Estimated by a model fitted to DFT

| formula | functional | work of separation W_sep [J/m2] |
|---|---|---|
| Fd-3m LuIr2(111) on P6/mmm SrPd5(11-21) | ML-r²SCAN+rVV10 | 3.57 |